# Values estimated by a neural network (not first-principles results)

Q: What does ML-HSE06 give for Si–As–S glass (28 at.% Si, 43 at.% As and 29 at.% S) (remark: a learned potential made the glass)?
A: The estimated band gap excluding tail states is 2.25 eV.

Task: estimate the ML-r2SCAN result for SiLaON glass (24.4 at.% Si, 13.2 at.% La, 49.9 at.% O and 12.5 at.% N) (remark: a learned potential made the glass).
Answer: estimated E$_{gap}$ (incl. tail states) 3.54 eV

Q: What does ML-r²SCAN+D3 give for Ga–Ge–Te–Se glass (22 at.% Ga, 23 at.% Ge, 38 at.% Te and 17 at.% Se) (remark: a learned potential made the glass)?
A: The estimated band gap excluding tail states is 1.29 eV.

Task: estimate the ML-HSE06 result for silicon tantalum magnesium aluminum oxide glass (Ta/(Si+Ta+Mg+Al) = 0.19, Mg/(Si+Ta+Mg+Al) = 0.17, Al/(Si+Ta+Mg+Al) = 0.1) (remark: a learned potential made the glass).
Answer: estimated E$_{gap}$ (incl. tail states) 5.11 eV

Q: What does ML-r2SCAN give for LaSiYON glass (18.5 at.% La, 17 at.% Si, 2.3 at.% Y, 55.9 at.% O and 6.2 at.% N) (remark: a learned potential made the glass)?
A: The estimated E$_{gap}$ (incl. tail states) is 3.80 eV.

Q: What does ML-r2SCAN give for SiYTiON glass (18.2 at.% Si, 17.8 at.% Y, 2.7 at.% Ti, 47.2 at.% O and 14.1 at.% N) (remark: a learned potential made the glass)?
A: The estimated E$_{gap}$ (incl. tail states) is 2.74 eV.

Q: What does ML-r²SCAN+D3 give for Ga–Al–As–Se glass (13 at.% Ga, 12 at.% Al, 23 at.% As and 52 at.% Se) (remark: a learned potential made the glass)?
A: The estimated band gap excluding tail states is 1.79 eV.

Task: estimate the ML-HSE06 result for lanthanum silicon tantalum oxide glass (Si/(La+Si+Ta) = 0.31, Ta/(La+Si+Ta) = 0.27) (remark: a learned potential made the glass).
Answer: estimated E$_{gap}$ (incl. tail states) 5.30 eV